Surrogate-model predictions for materials that may not exist (not calculations)

Compound  Space group  Case  Functional  Remark  Result
InCuPt2  Pc  -  ML-r2SCAN  -  DOS(EF) (with SOC) 0.304 per eV per atom
KCsTe  P4/nmm  antisite Cs on the K sublattice (CsK), under the most favorable growth conditions for the defect  ML-r2SCAN+rVV10 with HSE06 band edges  further charges may be stable  ΔEf(q = 0) with the Fermi energy at the VBM 0.13 eV
ScZrHfAs3Se10  Cm  -  ML-r2SCAN, of the electrons alone, at long wavelengths  -  optical index n 3.48
Al6Mg23Ce6C4  Fm-3m  -  ML-r2SCAN  -  lowest energy among non-FM spin configurations, referenced to FM -1 meV per magnetic atom